Within ML-DFT (r2SCAN), cubic lithium cesium tungstate in F-43m is found to have an electronic contribution to the dielectric constant from r2SCAN of 2.4.
rhombohedral AcAgS2 in R-3m was studied in ML-DFT (r2SCAN), where its electronic contribution to the dielectric constant from r2SCAN equals 5.2.
monoclinic BaTbErF8 in C2/m was studied in ML-DFT (r2SCAN), where its electronic contribution to the dielectric constant from r2SCAN equals 2.4.
orthorhombic MgZn2Te3 in Imm2 was studied in ML-DFT (r2SCAN), where its electronic contribution to the dielectric constant from r2SCAN equals 6.7.